According to ML-r²SCAN, Zn<sub>2</sub>AuSi (P4/mmm) has an absorptive part of the interband relative permittivity at 2 eV of 19.6.
At the ML-r²SCAN level, Ti<sub>3</sub>IrGa<sub>5</sub> (P-62m) shows an absorptive part of the interband relative permittivity at 2 eV of 22.7.
According to ML-r²SCAN, ZrRh<sub>2</sub>Be (P4/mmm) has an absorptive part of the interband relative permittivity at 2 eV of 20.2.
At the ML-r²SCAN level, YIrB<sub>3</sub> (P2<sub>1</sub>/m) shows an absorptive part of the interband relative permittivity at 2 eV of 15.4.
According to ML-r²SCAN, Sc<sub>3</sub>AlPt<sub>2</sub> (P4/mmm) has an absorptive part of the interband relative permittivity at 2 eV of 13.9.
At the ML-r²SCAN level, Sc<sub>2</sub>RhSi<sub>2</sub> (C2/m) shows an absorptive part of the interband relative permittivity at 2 eV of 16.8.
According to ML-r²SCAN, Y<sub>2</sub>Ag<sub>2</sub>Sn<sub>3</sub> (Cmcm) has an absorptive part of the interband relative permittivity at 2 eV of 23.2.
According to ML-r²SCAN, MgRhGa (I2<sub>1</sub>2<sub>1</sub>2<sub>1</sub>) has an absorptive part of the interband relative permittivity at 2 eV of 14.1.
According to ML-r²SCAN, Al<sub>3</sub>Zn<sub>2</sub>Ge (P1) has an absorptive part of the interband relative permittivity at 2 eV of 33.8.
According to ML-r²SCAN, Nb4NiB6W6 (P4/mmm) has an absorptive part of the interband relative permittivity at 2 eV of 27.1.
According to ML-r²SCAN, TiPtAuAl (F-43m) has an absorptive part of the interband relative permittivity at 2 eV of 12.1.
According to ML-r²SCAN, CoRhSe6 (P-1) has an absorptive part of the interband relative permittivity at 2 eV of 18.7.
According to ML-r²SCAN, Tb<sub>2</sub>Al<sub>2</sub>Sn (P4/mbm) has an absorptive part of the interband relative permittivity at 2 eV of 24.0.
According to ML-r²SCAN, Mn3V6In9Ga2Co (R-3m) has an absorptive part of the interband relative permittivity at 2 eV of 23.9.
According to ML-r²SCAN, Y<sub>5</sub>CS<sub>4</sub> (I4/m) has an absorptive part of the interband relative permittivity at 2 eV of 1.57.
According to ML-r²SCAN, Sr6ZnCd51AgPd14 (I4mm) has an absorptive part of the interband relative permittivity at 2 eV of 13.4.